Surrogate-model predictions

- monoclinic ZrO2 in P21/c, Be on Zr's site next to a vacancy of O: surrogate HSE binding energy (positive if they attract) (Be_Zr(0) + v_O(+2) → Be_Zr–v_O(+2)) 1.55 eV
- baddeleyite-type hafnium dioxide, Na–Nb defect pair (Na_i–Nb_Hf): estimated HSE binding energy (positive if they attract) (between neutral defects) 1.52 eV
- rutile titanium(IV) oxide, C–Be defect pair (C_Ti–Be_Ti): ML-estimated HSE binding energy (positive if they attract) (Be_Ti(0) + C_Ti(0) → Be_Ti–C_Ti(0)) 0.77 eV
- rhombohedral LaAlO3 in R-3c, Be on La's site next to interstitial Fe: estimated HSE binding energy (positive if they attract) (Be_La(-3) + Fe_i(0) → Be_La–Fe_i(-3)) 1.58 eV
- Si2N2O in Cmc21, N on O's site next to Ti on Si's site: estimated HSE binding energy (positive if they attract) (Fermi level at the conduction band's bottom) -1.32 eV
- wurtzite aluminium nitride, Sn–C defect pair (Sn_Al–C_N): surrogate HSE binding energy (positive if they attract) (Fermi level at the conduction band's bottom) -0.07 eV
- c-indium sesquioxide, vacancy–S defect pair (Vac_O–S_O): ML-predicted HSE binding energy (positive if they attract) (S_O(+2) + v_O(+2) → S_O–v_O(+4)) -0.64 eV
- 4H-carborundum, Cl–Al defect pair (Cl_C–Al_Si): ML-HSE binding energy (positive if they attract) (Al_Si(-1) + Cl_C(0) → Al_Si–Cl_C(-1)) 0.91 eV
- diamond cubic elemental silicon in #227, Cr–Bi defect pair (Cr_i–Bi_Si): ML-HSE binding energy (positive if they attract) (Bi_Si(+1) + Cr_i(+1) → Bi_Si–Cr_i(+2)) -0.31 eV
- zircon (ZrSiO4), F–C defect pair (F_i–C_Zr): ML-estimated HSE binding energy (positive if they attract) (Fermi level at the valence band's top) 0.96 eV
- α-quartz silicon(IV) oxide, Si–C defect pair (Si_O–C_O): estimated HSE binding energy (positive if they attract) (C_O(0) + Si_O(0) → C_O–Si_O(0)) 3.85 eV
- 2H-MoS2 in P63/mmc, La on Mo's site next to interstitial Cr: ML-estimated HSE binding energy (positive if they attract) (La_Mo(-1) + Cr_i(+1) → La_Mo–Cr_i(0)) 0.63 eV
- β-trisilicon tetranitride, Sn–C defect pair (Sn_Si–C_N): ML-predicted HSE binding energy (positive if they attract) (C_N(-1) + Sn_Si(0) → C_N–Sn_Si(-1)) 0.16 eV
- theta-Al2O3 in C2/m, La on Al's site next to Te on O's site: estimated HSE binding energy (positive if they attract) (between neutral defects) 0.47 eV
- cuprite (dicopper oxide), Y–N defect pair (Y_Cu–N_O): ML-predicted HSE binding energy (positive if they attract) (N_O(-1) + Y_Cu(+2) → N_O–Y_Cu(+1)) 1.47 eV
- wurtzite zinc monoxide, N–Sn defect pair (N_i–Sn_Zn): estimated HSE binding energy (positive if they attract) (between neutral defects) 2.03 eV
- cubic boron monoarsenide in #216, Mg–Cd defect pair (Mg_B–Cd_B): ML-estimated HSE binding energy (positive if they attract) (Cd_B(0) + Mg_B(-1) → Cd_B–Mg_B(-1)) 0.1 eV
- h-boron nitride in #194, C–Ag defect pair (C_N–Ag_B): ML-estimated HSE binding energy (positive if they attract) (Fermi level at the conduction band's bottom) -1.67 eV
- rutile germanium oxide, In–Ag defect pair (In_Ge–Ag_Ge): ML-predicted HSE binding energy (positive if they attract) (Ag_Ge(+1) + In_Ge(-1) → Ag_Ge–In_Ge(0)) 0.67 eV
- hexagonal gallium mononitride, Cr–S defect pair (Cr_i–S_N): surrogate HSE binding energy (positive if they attract) (Fermi level at the conduction band's bottom) 0.1 eV
- diamond-cubic germanium, Mn–vacancy defect pair (Mn_i–Vac_Ge): ML-estimated HSE binding energy (positive if they attract) (between neutral defects) 2.86 eV
- ordered Hf0.5Zr0.5O2 in #7, W–Al defect pair (W_Hf–Al_Hf), ordered arrangement of the alloy atoms: estimated HSE binding energy (positive if they attract) (Al_Hf(-1) + W_Hf(0) → Al_Hf–W_Hf(-1)) 0.07 eV
- beta-gallia in #12, Cr–Na defect pair (Cr_i–Na_Ga): surrogate HSE binding energy (positive if they attract) (Na_Ga(-2) + Cr_i(+2) → Na_Ga–Cr_i(0)) 2.3 eV
- indium gallium zinc oxide in #10, O–P defect pair (O_i–P_Zn), ordered arrangement of the alloy atoms: estimated HSE binding energy (positive if they attract) (P_Zn(+3) + O_i(0) → P_Zn–O_i(+3)) 0.3 eV
- bixbyite yttrium(III) oxide, C–Hf defect pair (C_i–Hf_Y): surrogate HSE binding energy (positive if they attract) (Hf_Y(+1) + C_i(+1) → Hf_Y–C_i(+2)) -0.01 eV
- zinc-blende Si0.5Ge0.5, complex of interstitial vanadium and vanadium incorporated on the Si sublattice, ordered arrangement of the alloy atoms: surrogate HSE binding energy (positive if they attract) (Fermi level at mid-gap) 1.08 eV
- α-tin(II) oxide in #129, Ta–In defect pair (Ta_Sn–In_Sn): surrogate HSE binding energy (positive if they attract) (In_Sn(-1) + Ta_Sn(+1) → In_Sn–Ta_Sn(0)) 0.26 eV
- zinc-blende gallium monoarsenide, Se–Na defect pair (Se_As–Na_Ga): surrogate HSE binding energy (positive if they attract) (Na_Ga(-1) + Se_As(+1) → Na_Ga–Se_As(0)) 0.88 eV
- 2H-tungsten(IV) sulfide, Zn–Ca defect pair (Zn_W–Ca_W): surrogate HSE binding energy (positive if they attract) (Fermi level at the conduction band's bottom) -1.29 eV
- rutile SnO2 in P42/mnm, Ta on Sn's site next to Y on Sn's site: ML-HSE binding energy (positive if they attract) (Ta_Sn(+1) + Y_Sn(-1) → Ta_Sn–Y_Sn(0)) 0.74 eV
- cubic gallium(III) antimonide, La–La defect pair (La_Ga–La_Ga): ML-predicted HSE binding energy (positive if they attract) (La_Ga(0) + La_Ga(0) → La_Ga–La_Ga(0)) -0.06 eV
- ceria (cerium(IV) oxide) in #225, N–Zr defect pair (N_i–Zr_Ce): surrogate HSE binding energy (positive if they attract) (between neutral defects) 0.55 eV